Approximate values: calculated results with some random noise added.

Density functional theory with approximate HSE06 hybrid DFT puts the transition level ε(2+/1+) measured from the VBM for Ga on Zn's site next to a vacancy of In in InGaZnO4 (P2/m, an ordered alloy) (remark: Ga_Zn–v_In(+2) can rearrange into a lower defect; the host may rearrange around Ga_Zn–v_In(+2); a lower state of Ga_Zn–v_In(+2) may be missing; the host may rearrange around Ga_Zn–v_In(+1); Ga_Zn–v_In can rearrange into a lower defect) at about 0.8 eV.
Result for t-ZrO2(100) deposited on ThCu2P2(0001), approximate r²SCAN+rVV10 with HSE06 band edges level, valence-band edge of ZrO2 above that of ThCu2P2: -2.93 eV.
Applied to the O-on-As substitutional defect at the interface of AlAs on (001)-oriented GaAs (impurity sheet density 1.56×10¹⁴ cm⁻²) (remark: a nearly equal site gives another shift), approximate HSE06 hybrid DFT gives the bulk-to-interface segregation energy ΔE_seg (GaAs bulk reference) as -1.07 eV.
For a SiGe (Ge fraction 0.4375)/SiGe (Ge fraction 0.84375) heterostructure on Ge(001), the approximate HSE06 + SOC valence-band edge of Si0.5625Ge0.4375 above that of Si0.15625Ge0.84375 is about -0.3 eV.
[approximate r2SCAN meta-GGA] The bulk-to-interface segregation energy ΔE_seg (Si0.5Ge0.5 bulk reference) for As in place of Ge or Si at the interface of Si0.5Ge0.5 on Si(111) (0.65×10¹⁴ per cm²) (remark: the alloy is an ordered stand-in) is about 0.03 eV.
The predicted association energy for (Sc_Hf-Zr_Hf)^1- from Sc_Hf^1- + Zr_Hf^0 (energy released on pairing) for the zirconium-scandium pair (Zr_Hf–Sc_Hf) in o-HfO2 (#29), using approximate r2SCAN meta-GGA, is 0.25 eV.
Here the migration barrier in the (0 0 1) plane for yttrium-vacancy-assisted migration of yttrium-site hafnium in rhombohedral YOF (charge state -2) is given by approximate r2SCAN meta-GGA as 3.0 eV.
Approximate HSE06 hybrid DFT transition level ε(1+/1-) measured from the VBM for the oxygen-silicon pair (O_i–Si_Ga) in beta-Ga2O3: about 2.8 eV.
In the case of the vacancy-tantalum pair (V_Se–Ta_W) in 2H-WSe2 (#194), the association energy for neutral defects (energy released on pairing) from approximate HSE06 hybrid DFT is 0.3 eV.
The approximate r²SCAN+rVV10 with HSE06 band edges number for the conduction-band edge of Bi2Se3 above that of WSe2 of Bi2Se3 on WSe2 (remark: unreliable, as it has next to no gap) is -2.01 eV.
The approximate r²SCAN+rVV10 with HSE06 band edges conduction-band edge of Na2HgO2 above that of Bi2Ti4O11 for I4/mmm Na2HgO2(001) on C2/c Bi2Ti4O11(100) is about 0.6 eV.
What does approximate HSE06 hybrid DFT give for the association energy for neutral defects (energy released on pairing) of the sodium-fluorine pair (Na_Sn–F_O) in alpha-SnO (#129)? 0.91 eV.
In the case of Ge in place of Al or Ga at the interface of AlAs on GaAs(001) (1.56×10¹⁴ per cm²), the bulk-to-interface segregation energy ΔE_seg (AlAs bulk reference) from approximate HSE06 hybrid DFT is about 0.02 eV.
